In place of calculations or measurements, all entries below give a machine-learned model's estimate of what the named method would yield. Some random noise has been added.

Turning to the first-neighbour pair formed by W on a host lattice site and substitutional O in silicon (remark: all defects neutral), the ML-predicted HSE06 pair binding energy amounts to 2.29 eV.
The vacancy-dopant cluster binding energy (amount by which the neutral cluster lies below all its isolated neutral parts) obtained with ML-predicted HSE06 for the Se2In2V complex in Si (Fd-3m) is 8.2 eV.
This section concerns TiN(001)/Ta2C(01-12) (anti-CdI2 structure) with 8.8 B atoms per square nanometre between film and substrate (remark: this method has passed no lab check, and failed one on pairs that react), whose impurity-modified work of separation in ML-predicted r2SCAN+rVV10 is 2.4 J/m2.
For a layer of Mo(110) on a substrate of NbB(111) (CrB structure) with 1.1e15 atoms/cm² of Si sandwiched between them (remark: this method has passed no lab check, and failed one on pairs that react), we find the ML-predicted r2SCAN+rVV10 relaxed separation work (lower of the values for leaving the impurity on the film or on the substrate) to be 3.8 J/m².
